At the ML-DFT (r2SCAN) level, BaCa2Al [P4/mmm] shows an absorptive part of the interband relative permittivity at 1.5 eV of 15.6.

At the ML-DFT (r2SCAN) level, Si4Au3S [P63/m] shows an absorptive part of the interband relative permittivity at 1.5 eV of 13.9.